a magnesium(10-10) contact to hafnium diselenide monolayer was studied in ML-r2SCAN+rVV10 with HSE06 band edges (remark: this method failed a lab check), where its φBn equals 0.16 eV.